compound; symmetry; theory; optical anisotropy Δn in the long-wavelength limit
VNiSbO6; P42nm; ML-r2SCAN+U shifted to the HSE06 gap; 0.113
monoclinic K5TaSb2Br4O12; No. 15; ML-r2SCAN shifted to the HSE06 gap; 0.099
Na3NpO3S; R3c; ML-r2SCAN shifted to the HSE06 gap; 0.145
tetragonal Sr6TeH24Pb2O24; No. 82; ML-r2SCAN shifted to the HSE06 gap; 0.0110
rhombohedral KSe3O6F; No. 148; ML-r2SCAN shifted to the HSE06 gap; 0.165
tetragonal Cu3SiO5; No. 121; ML-r2SCAN shifted to the HSE06 gap; 0.183
triclinic F12H17Cl3O2; No. 2; ML-r2SCAN+rVV10 shifted to the HSE06 gap; 0.090
monoclinic Na3Sc(BO3)2; No. 14; ML-r2SCAN shifted to the HSE06 gap; 0.047
CaSrNBr; R3m; ML-r2SCAN+rVV10 shifted to the HSE06 gap; 0.041
triclinic C9H9CuPO2V; No. 2; ML-r2SCAN+rVV10 shifted to the HSE06 gap; 0.176
monoclinic C18H18O2N2; No. 14; ML-r2SCAN+rVV10 shifted to the HSE06 gap; 0.32
triclinic NaLaCd2H8; No. 1; ML-r2SCAN shifted to the HSE06 gap; 0.045
Ca2GaMoO6; P21/c; ML-r2SCAN+U shifted to the HSE06 gap; 0.078
monoclinic Sn3O5; No. 12; ML-r2SCAN shifted to the HSE06 gap; 0.141
triclinic CsPuH2Cl8; No. 2; ML-r2SCAN+rVV10 shifted to the HSE06 gap; 0.081
monoclinic K5B3IF19; No. 11; ML-r2SCAN shifted to the HSE06 gap; 0.0170
orthorhombic MnSnF5; No. 71; ML-r2SCAN+U shifted to the HSE06 gap; 0.049
orthorhombic perovskite GdRuO3; -; ML-r2SCAN+U shifted to the HSE06 gap; 0.185
triclinic Rb2WO2F4; No. 2; ML-r2SCAN shifted to the HSE06 gap; 0.180
tetragonal Sc2Mo2S7; No. 88; ML-r2SCAN+U shifted to the HSE06 gap; 0.126
CsTlZnCl4; P21/m; ML-r2SCAN+rVV10 shifted to the HSE06 gap; 0.038
triclinic Si9H13N5O3; No. 2; ML-r2SCAN+rVV10 shifted to the HSE06 gap; 0.066
triclinic C13H12IHfO2; No. 2; ML-r2SCAN+rVV10 shifted to the HSE06 gap; 0.213
tetragonal NaTlBr2; No. 123; ML-r2SCAN shifted to the HSE06 gap + spin-orbit coupling; 0.027
tetragonal Ba2Ca4SiS4O4; No. 88; ML-r2SCAN+rVV10 shifted to the HSE06 gap; 0.0200
B3TiNbO9; P21; ML-r2SCAN shifted to the HSE06 gap; 0.073
triclinic Ba2Hf2Zr7S16O4; No. 2; ML-r2SCAN+rVV10 shifted to the HSE06 gap; 0.208
Ba3MnRu2O9; P63/mmc; ML-r2SCAN+U shifted to the HSE06 gap; 0.216
monoclinic GaRuO4; No. 14; ML-r2SCAN+U shifted to the HSE06 gap; 0.27
triclinic CsTi(AsO4)2; No. 2; ML-r2SCAN+U shifted to the HSE06 gap; 0.107
YTiTe3; R-3m; ML-r2SCAN+rVV10 shifted to the HSE06 gap; 0.29
Ac3LaPr4Te4O8; P21/c; ML-r2SCAN shifted to the HSE06 gap; 0.109